formula; space group; case; functional; remark; result
monoclinic Si3Sn5Ge2Sb5N5; C2; -; ML-r2SCAN+rVV10; -; electron effective mass 0.32 m0
monoclinic RbGaC9As2(10-1); C2/m; -; ML-r2SCAN+rVV10; -; surface energy γ 0.66 J/m^2
R-3m MgAl2Se4(0001) on Cmce BaB2Se6(001); -; -; ML-r2SCAN+rVV10; this method failed a lab check; work of separation per unit area 0.18 J/m^2
orthorhombic SrAg2Ga(210); Pnma; -; ML-DFT-r2SCAN; -; electron work function 3.36 eV
R-3m potassium bismuth sulfide (10-14) deposited on Fd-3m germanium(111); -; -; ML-r2SCAN+rVV10; this method failed a lab check; work of separation per unit area 0.90 J/m^2
P-1 calcium pyrovanadate (001)/P-43m copper tantalum selenide (110) heterostructure; -; -; ML-r2SCAN+rVV10 with HSE06 band edges; -; E_v(film) - E_v(substrate) -3.15 eV
amorphous Ag80As11S9 (at.%); -; -; ML-r2SCAN+rVV10; a learned potential made the glass; gravimetric density 8.43 g cm⁻³
Cs5H3F2; C2/m; -; ML-r2SCAN+rVV10; -; electron effective mass 0.74 m0
Ca5Au2 on Ge(001); -; -; ML-r2SCAN with HSE06 band edges; this method failed a lab check; electron injection barrier 0.26 eV
amorphous Y0.51Si0.45Sc0.04O1.09N0.42; -; -; ML-DFT-r2SCAN; a learned potential made the glass; predicted bandgap energy with band tails included 3.48 eV
triclinic BaSn3Se2S2; P-1; -; ML-r2SCAN+rVV10; -; B_0 29.7 GPa
monoclinic CrCd3CuHgS6(110); Pc; -; ML-r2SCAN+rVV10; -; surface energy γ 0.51 J/m^2
rhombohedral Ca3Pd7C2; R-3m; -; ML-DFT-r2SCAN; -; plasma frequency 2.50 eV
Fm-3m scandium nitride (100)/P4mm barium titanate (100) heterostructure; -; -; ML-r2SCAN+rVV10 with HSE06 band edges; -; E_v(film) - E_v(substrate) 1.95 eV
orthorhombic SrZnAl; Pnma; -; ML-DFT-r2SCAN; -; E_f -0.24 eV atom⁻¹
double perovskite Sr2DySbO6; -; F-for-O substitution (F_O); ML-r2SCAN with HSE06 band edges; "further charges may be stable; 4f levels left out"; (0/−1) level relative to the valence band maximum 4.39 eV
NiGe2O5; C2/c; -; ML-r2SCAN+U and HSE06; -; high-frequency dielectric constant ε_∞ 3.81
CaLu–hafnium oxide interface; -; -; ML-DFT-r2SCAN; a learned potential made the glass; rigid work of separation 3.36 J/m^2
monolayer PtTe2 on NbS2; -; -; ML-r2SCAN+rVV10 with HSE06 band edges; this method failed a lab check; electron injection barrier 1.03 eV
P6/mmm CoSn(10-10) on P42/nmc HfO2(101), fit 4; -; -; ML-r2SCAN+rVV10; this method failed a lab check; work of separation per unit area 1.07 J/m^2
amorphous HfO2–SrO (80 mol% HfO2, 20 mol% SrO); -; -; ML-r2SCAN+rVV10; a learned potential made the glass; gravimetric density 8.37 g cm⁻³
monoclinic PrY14HoZn14Te9; C2; -; ML-r2SCAN+rVV10, from the Fermi surface; -; mean plasma energy ħω_p 2.04 eV
Al3CdGa5SnP10; P21212; temperature: 300; ML-r2SCAN+rVV10; -; isotopically pure average lattice thermal conductivity at room temperature (r2SCAN, BTE) 24.1 W m⁻¹ K⁻¹
orthorhombic Ba2CaAlO4Cl; Fmmm; -; ML-DFT-HSE06; -; high-frequency dielectric constant ε_∞ 3.31